Surrogate-model predictions

Calculations on Cr(110) [Im-3m]/HfMo2(110) [Fd-3m] with surrogate r2SCAN+rVV10 yield a work per unit area to separate the interface into two free surfaces of 4 J/m².
Calculations on Bi(0001) [R-3m]/TiO2(110) [P42/mnm] with surrogate r2SCAN+rVV10 (remark: this method failed a lab check: work of separation) yield a work per unit area to separate the interface into two free surfaces of 0.4 J/m².
Calculations on LiC(011) [Immm]/SrCeN2(10-14) [R-3m] with surrogate r2SCAN+rVV10 yield a work per unit area to separate the interface into two free surfaces of 1.2 J/m².
With surrogate r2SCAN+rVV10, we obtain for Pd(001) on top of Pt-terminated PtCoO2(0001) (delafossite structure) (remark: this method has passed no lab check, and failed one on pairs that react) a reversible work per unit area to separate the interface into two free surfaces of 4.8 J/m².
Calculations on MoN(11-20) [P63mc]/AgCoO2(0001) [P63/mmc] with surrogate r2SCAN+rVV10 (remark: this method failed a lab check: work of separation) yield a work per unit area to separate the interface into two free surfaces of 2.5 J/m².
Calculations on P63mc MoN(11-20) on R3m NiS(10-11) with surrogate r2SCAN+rVV10 yield a work per unit area to separate the interface into two free surfaces of 3 J/m².
Calculations on Cu(110) [Fm-3m]/BaMoO4(101) [I41/a] with surrogate r2SCAN+rVV10 (remark: this method failed a lab check: work of separation) yield a work per unit area to separate the interface into two free surfaces of 0.8 J/m².
Calculations on P42/mnm NiF2(101) on I-42m Cu2CdSiTe4(110) with surrogate r2SCAN+rVV10 yield a work per unit area to separate the interface into two free surfaces of 0.4 J/m².
With surrogate r2SCAN+rVV10, we obtain for Pd(111) on top of OsO2(101) (rutile structure) (remark: this method has passed no lab check, and failed one on pairs that react) a reversible work per unit area to separate the interface into two free surfaces of 2.2 J/m².
With surrogate r2SCAN+rVV10, we obtain for Sc(0001) on top of TiSi-terminated Ti5Si3(10−11) (Mn5Si3 structure) (remark: this method has passed no lab check, and failed one on pairs that react) a reversible work per unit area to separate the interface into two free surfaces of 3.2 J/m².
Calculations on LaMg3(100) [Fm-3m]/LaRh2(110) [Fd-3m] with surrogate r2SCAN+rVV10 yield a work per unit area to separate the interface into two free surfaces of 2.8 J/m².
With surrogate r2SCAN+rVV10, we obtain for ScPd3(100) [Pm-3m]/ThOS(001) [P4/nmm] (remark: this method failed a lab check: work of separation) a work per unit area to separate the interface into two free surfaces of 1.8 J/m².